Surrogate-model predictions (not simulated directly)

When crystalline Hf on an a-HfSiO₄ substrate, with 4.5 O/nm² at the interface is calculated with ML-r2SCAN (remark: a learned potential made the glass), the unrelaxed work of separation is 2.26 J m-2.